Machine-learning estimates, not calculations

| crystal | theory | ideal work of separation [J m-2] |
|---|---|---|
| SrMg2Bi2 (0001) grown on BaSiF6 (11-20) | estimated r2SCAN+rVV10 | 0.52 |